Machine-learning estimates, not calculations

Compound, Symmetry, Case, Theory, Remark, Result
monoclinic HfO2, -, Si-on-Hf substitution immediately neighbouring the As_Hf substitutional defect, ML-HSE06, shallow levels aren't counted, transition level for -3/-4 relative to the VBM 5.18 eV
Si3N4, P63/m, "vanadium migration by the interstitial mechanism, β-phase, charge +3", surrogate r2SCAN meta-GGA, -, migration barrier 0.71 eV
InGaAs2, P-4m2, "interstitial iodine diffusion, ordered zinc-blende, charge +1", ML-estimated HSE06, -, migration energy 0.93 eV
4H-SiC, -, calcium on the carbon site beside substitutional boron on the silicon sublattice, ML-predicted HSE06, -, binding energy when E_F lies at the valence band's top 2.95 eV
m-ZrO2, -, Lu on Zr's site next to interstitial Co, surrogate HSE06, -, binding energy (positive if they attract) (between neutral defects) 3.86 eV
θ-Al2O3, -, Zr interstitial in the 0 charge state, ML-predicted r2SCAN, -, migration barrier 0.95 eV
alpha-GaN, -, Ca on Ga's site next to Sc on Ga's site, surrogate HSE06, -, complex binding energy with E_F at the valence band's top 0.07 eV
zinc-blende ZnTe, -, Al_Zn-Fe_i complex, surrogate HSE06, -, binding energy associated with Al_Zn(+1) + Fe_i(0) → Al_Zn–Fe_i(+1) 0.13 eV
zinc-blende CdTe, F-43m, first-neighbour pair formed by the Mg_Cd substitutional defect and substitutional As on the Te site, estimated HSE06, -, fixed-charge binding energy for As_Te(-1) + Mg_Cd(0) → As_Te–Mg_Cd(-1) 0.16 eV
rhombohedral LaAlO3, R-3c, single Li atom replacing La adjacent to one I atom in place of a host O atom, ML-estimated HSE06, shallow levels aren't counted, (+1/-1) level measured from the valence band maximum 1.13 eV
MoS2, -, "Ru_i carrying total charge +1, bulk 2H", estimated r2SCAN, -, migration barrier 1.1 eV
α-quartz SiO2, -, "nearest-neighbor pair of an extra, interstitial Li atom and substitutional Li on the Si sublattice", surrogate HSE06, -, binding energy of the pair in charge state -2 3.65 eV